Fm-3m Pt(100) on P63mc AlSb(10-10) was studied in ML-r2SCAN+rVV10 with HSE06 band edges (remark: this method failed a lab check), where its electron barrier equals 1.1 eV. Ga2PdSn3 (Pm) was studied in ML-r2SCAN, where its estimated band gap equals 0.0 eV. hexagonal SrTa4O11(11-20) deposited on rhombohedral CdCl2(0001) was studied in ML-r2SCAN+rVV10 (remark: this method failed a lab check), where its work of separation equals 0.3 J/m². ordered Zr5Pb3Se0.5S0.5 (P2/m) was studied in ML-r2SCAN, where its bulk modulus equals 104 GPa. non-crystalline Si–Y–Ta–O (20.3 at.% Si, 10.3 at.% Y, 3.8 at.% Ta and 65.6 at.% O) was studied in ML-r2SCAN (remark: a learned potential made the glass), where its formation energy equals -3.2 eV/atom. C3H6BiN9O (P2_1/c) was studied in ML-r2SCAN, where its shear modulus equals 10 GPa. NScZr3 (Pmn2_1) was studied in ML-r2SCAN, where its estimated band gap equals 0.0 eV. Within ML-r2SCAN+rVV10, amorphous Al82Si18 oxynitride with 44% N (remark: a learned potential made the glass) is found to have a density of 3.1 g/cm³. Within ML-r2SCAN, nitrogen (100) (Fd-3m) is found to have an ionization energy of 8.6 eV. the cubic AgI(110)/rhombohedral NaYS2(0001) interface was studied in ML-r2SCAN+rVV10 with HSE06 band edges, where its valence offset (film less substrate) equals -0.4 eV. Within ML-r2SCAN+rVV10, quasi-harmonic to first order, AuCu6O8 (Immm) is found to have a mean linear thermal expansion at 300 K by r2SCAN of 6 10⁻⁶/K. BiMn2O2 (103) (I4/mmm) was studied in ML-r2SCAN+rVV10, where its work function equals 4.0 eV.